Estimates, from a fitted model

Table. ML-estimated bulk modulus [gigapascals].
AlRh$_2$: 210
Cr$_2$CaGe: 71
MnYCl$_3$: 26.9
Cu$_{0.03}$Tl$_{0.97}$: 32.9
BaMoSO6: 48.0
Au$_{13}$Hf: 163
Y$_{0.7}$Al$_{0.3}$H$_{1.9}$: 71
ScAgS2: 69